These notes report only estimates from a machine-learned model of what the named methods would give, not calculations or measurements. Some random noise has been added.

For a complex of Cr at an interstitial site and Bi occupying one Zr site at nearest-neighbour separation in ZrO2 (P21/c), estimated HSE06 gives the neutral-state binding energy as 1.8 eV.
For the energy of segregation (dopant at the optimal interface site minus dopant in the semiconductor) for the Ni3Si (Cu3Au type)/Ge(110) interface with C on the Ge sublattice (remark: an idealized interface), the estimated r2SCAN value is -0.61 eV.
In the case of Cu(111) bonded to RuO2(100) (rutile structure) with 2.7 atoms of Cl per square nanometre in between (remark: this method has passed no lab check, and failed one on pairs that react), the relaxed work of separation from estimated r2SCAN+rVV10 is about 1.2 J/m².
As for Pt3Sn(111) on rhombohedral trifluoride-type AlF3(01-12) with 2.1 C atoms per square nanometre where the two meet (remark: this method failed a lab check: a work of adhesion's change between two substrates), the work of separation after relaxation with estimated r2SCAN+rVV10 comes out at 0.4 J/m2.
The entry for an extra Ni atom between lattice sites at the interface that Si(001) forms with amorphous Al2Mg2O5 (remark: an idealized interface; a learned potential made the glass) records the estimated r2SCAN minimum segregation energy (interface minus semiconductor interior, at the most favourable site) as -0.49 eV.
Estimated r2SCAN+rVV10 predicts the relaxed work of separation for Ni(111) bonded to Hf-ended orthorhombic perovskite-type SrHfO3(101) with O at a coverage of 1/3 ML in between (remark: this method failed a lab check: a work of adhesion's change between two substrates) to be about 1.2 J/m2.
What does estimated r2SCAN+rVV10 give for the work of separation after relaxation of Au(111)/pseudobrookite-type Ta3N5(011) with Zr at a coverage of 1/3 ML between film and substrate (remark: this method failed its lab check)? 2.23 J/m2.
Method: estimated r2SCAN; property: work of adhesion (energy per area to part the interface into relaxed surfaces, leaving the impurity where the energy is lower); structure: Ti-ended Ti2AlC(0001) (211 MAX structure) covered first with 4.1 atoms of C per square nanometre and then with Ca(111) (remark: not checked against measurements); value: 2.6 J/m².
Entry for Ga on a host lattice site at the interface between TiAl and SiGe(110) (remark: an idealized interface): estimated r2SCAN bulk-to-interface transfer energy (dopant energy at the best interface site minus that in the semiconductor) = -0.5 eV.
What does estimated r2SCAN+rVV10 give for the relaxed adhesion energy (work per area to split the interface, minimized over which surface keeps the impurity) of a layer of W(110) on a substrate of ThO2(111) (fluorite structure) with 6.5e14 atoms/cm² of Mg sandwiched between them (remark: this method failed a lab check: a work of adhesion's change between two substrates)? 1.5 J/m2.
The entry for S substituting for Ge at the interface between IrO2 and Ge(001) (remark: an idealized interface) records the estimated r2SCAN interfacial dopant segregation energy as -3.31 eV.
